Estimates for ideal, clean interfaces

ML-estimated r2SCAN+rVV10 gives trigonal TiTe2(0001) on a cubic RuAl(111) substrate a work of separation of 2 J/m².
ML-estimated r2SCAN+rVV10 predicts that hexagonal MoP(0001) on a cubic Ta(111) substrate has a work of separation of 4.75 J/m².